crystal & space group & system & method & remark & result \\
\hline
glassy Al₂O₃-SrO (36.1 mol% SrO, balance Al₂O₃) & - & - & ML-r2SCAN & a learned potential made the glass & formation energy -3.18 eV per atom \\
Mg6SeS5 & C2/m & O on Se's site & ML-HSE06 & further charges may be stable & (0/-) thermodynamic transition level above the valence band edge 3.75 eV \\
orthorhombic Bi₂GeO₅ & Cmc2₁ & (100)-oriented surface & ML-r²SCAN+rVV10 & - & E_vac − E_VBM 6.97 eV \\
monoclinic BaSr₃Hf₄O₁₂ (barium strontium hafnium oxide) & P2₁ & (112̄)-oriented surface & ML-r2SCAN & - & specific surface energy 1.37 J/m2 \\